Surrogate-model predictions

Compound & Symmetry & Case & Functional & Binding energy (> 0 is attractive) for neutral pair from neutral constituents [eV] \\
\hline
wurtzite GaN & P63mc & Al on Ga's site next to Hf on Ga's site & surrogate HSE & 0.02 \\